AgMg (110)/LiTaO3 (10−10) by ML-r²SCAN+rVV10 (remark: this method failed a lab check) → reversible work per unit area to separate the interface into two free surfaces 1.04 J/m²
Ta (110)/Mo-terminated MoB2 (0001) by ML-r²SCAN+rVV10 (remark: this method failed a lab check) → reversible work per unit area to separate the interface into two free surfaces 5.52 J/m²
Ru (0001)/Ti-terminated Ti3AlC2 (0001) by ML-r²SCAN+rVV10 (remark: this method failed a lab check) → reversible work per unit area to separate the interface into two free surfaces 5.64 J/m²
Pd (001)/SrO (001) by ML-r²SCAN+rVV10 (remark: this method failed a lab check) → reversible work per unit area to separate the interface into two free surfaces 1.20 J/m²
NiAl (110)/SnO2 (110) by ML-r²SCAN+rVV10 (remark: this method failed a lab check) → reversible work per unit area to separate the interface into two free surfaces 1.79 J/m²
Pb (111)/V2C (111) by ML-r²SCAN+rVV10 (remark: this method failed a lab check) → reversible work per unit area to separate the interface into two free surfaces 2.02 J/m²
W(110) on CaTiO3(100) (orthorhombic perovskite structure) by ML-r²SCAN+rVV10 (remark: this method failed a lab check) → reversible work per unit area to separate the interface into two free surfaces 1.98 J/m²
Co (0001)/Sn-terminated Zr2SnC (0001) by ML-r²SCAN+rVV10 (remark: this method failed a lab check) → reversible work per unit area to separate the interface into two free surfaces 3.08 J/m²
TiN (001)/Sr-terminated SrMoO3 (001) by ML-r²SCAN+rVV10 (remark: this method failed a lab check) → reversible work per unit area to separate the interface into two free surfaces 0.92 J/m²
Rh (111)/PbWO4 (001) by ML-r²SCAN+rVV10 (remark: this method failed a lab check) → reversible work per unit area to separate the interface into two free surfaces 0.98 J/m²
Al3Sc (111)/Mo-terminated Mo3Si (001) by ML-r²SCAN+rVV10 (remark: this method failed a lab check) → reversible work per unit area to separate the interface into two free surfaces 3.21 J/m²
Ga(010) on Sr-ended SrZrO3(101) (orthorhombic perovskite structure) by ML-r²SCAN+rVV10 (remark: this method failed a lab check) → reversible work per unit area to separate the interface into two free surfaces 1.11 J/m²
V (110)/LiF (001) by ML-r²SCAN+rVV10 (remark: this method failed a lab check) → reversible work per unit area to separate the interface into two free surfaces 0.33 J/m²
NiAl (110)/SnO2 (100) by ML-r²SCAN+rVV10 (remark: this method failed a lab check) → reversible work per unit area to separate the interface into two free surfaces 2.11 J/m²
CuZn(110) on W2C(101) (ζ-Fe2N structure) by ML-r²SCAN+rVV10 (remark: this method failed a lab check) → reversible work per unit area to separate the interface into two free surfaces 3.18 J/m²
Pb (111)/Ti-terminated Ti2SC (0001) by ML-r²SCAN+rVV10 (remark: this method failed a lab check) → reversible work per unit area to separate the interface into two free surfaces 2.77 J/m²
Rh (001)/MoC (10−10) by ML-r²SCAN+rVV10 (remark: this method failed a lab check) → reversible work per unit area to separate the interface into two free surfaces 5.49 J/m²
RuAl (110)/B-terminated MgB2 (0001) by ML-r²SCAN+rVV10 (remark: this method failed a lab check) → reversible work per unit area to separate the interface into two free surfaces 5.10 J/m²
Sb (0001)/VB (111) by ML-r²SCAN+rVV10 (remark: this method failed a lab check) → reversible work per unit area to separate the interface into two free surfaces 1.35 J/m²
Ru(0001) on LaB6(111) (calcium hexaboride structure) by ML-r²SCAN+rVV10 (remark: this method failed a lab check) → reversible work per unit area to separate the interface into two free surfaces 3.14 J/m²
Pb (111)/Ta-terminated ε-TaN-structured TaN (0001) by ML-r²SCAN+rVV10 (remark: this method failed a lab check) → reversible work per unit area to separate the interface into two free surfaces 3.08 J/m²
Cu (001)/Sn-terminated CaSnO3 (010) by ML-r²SCAN+rVV10 (remark: this method failed a lab check) → reversible work per unit area to separate the interface into two free surfaces 1.74 J/m²
Cu3Au (111)/CaF2 (110) by ML-r²SCAN+rVV10 (remark: this method failed a lab check) → reversible work per unit area to separate the interface into two free surfaces 0.49 J/m²
K (110)/LiNbO3 (11−20) by ML-r²SCAN+rVV10 (remark: this method failed a lab check) → reversible work per unit area to separate the interface into two free surfaces 0.71 J/m²
Pt3Sn (111)/MgGa2O4 (001) by ML-r²SCAN+rVV10 (remark: this method failed a lab check) → reversible work per unit area to separate the interface into two free surfaces 0.86 J/m²
Cu (001)/Li2O (110) by ML-r²SCAN+rVV10 (remark: this method failed a lab check) → reversible work per unit area to separate the interface into two free surfaces 1.11 J/m²
Bi (0001)/LiAlO2 (100) by ML-r²SCAN+rVV10 (remark: this method failed a lab check) → reversible work per unit area to separate the interface into two free surfaces 0.25 J/m²
Ca(111) on N-ended Ta2N(−12−11) (ε-Fe2N structure) by ML-r²SCAN+rVV10 (remark: this method failed a lab check) → reversible work per unit area to separate the interface into two free surfaces 2.11 J/m²
Pd(111) on MgWO4(010) (wolframite structure) by ML-r²SCAN+rVV10 (remark: this method failed a lab check) → reversible work per unit area to separate the interface into two free surfaces 0.83 J/m²
Pt (001)/tungsten carbide-structured TaN (10−10) by ML-r²SCAN+rVV10 (remark: this method failed a lab check) → reversible work per unit area to separate the interface into two free surfaces 2.78 J/m²
Pb (001)/MgCO3 (10−14) by ML-r²SCAN+rVV10 (remark: this method failed a lab check) → reversible work per unit area to separate the interface into two free surfaces 0.28 J/m²
TiN (001)/YAlO3 (010) by ML-r²SCAN+rVV10 (remark: this method failed a lab check) → reversible work per unit area to separate the interface into two free surfaces 1.94 J/m²